Estimates, from a fitted model

For each compound: ML-estimated band gap [electronvolts]; ML-estimated atomic volume [Å³ per atom]; ML-estimated bulk modulus B [GPa]; ML-estimated Debye temperature [K]
Ca3La4B3Sb3O21, 4.4, 12.9, 120, 444
Zn0.9Cu0.1Hg3Se2Cl4, 2.1, 27, 27, 139
Cd4Si0.8Ge0.2Se6Co0.005, 2.0, 26, 41, 189
As3KS5, 2.2, 25, 17, 196
Rb4Ag9(BiS3)4, 1.4, 25, 29, 162
KNd0.02La0.98Se3, 1.8, 30, 31, 190
YMg3P3, 1.5, 21, 63, 443
Ga0.32In1.68Se3 (P6_1), 2.0, 28, 33, 190
K3LuTlGa3Te8, 1.3, 33, 20, 148
EuGa2S0.6Te3.4, 1.4, 30, 30, 180
CsSnCl0.22Br2.78, 1.9, 38, 17, 138
KAsS2, 2.2, 28, 15, 188
Al0.2Ga0.8Sb, 0.9, 29, 57, 275
LiIn3As2S10 (I41/a), 2.5, 24, 26, 228
ZnPdS2, 1.4, 18.5, 71, 273
Cs2Sn0.98Ga0.02I5.97 (Fm-3m), 1.3, 44, 11, 97.9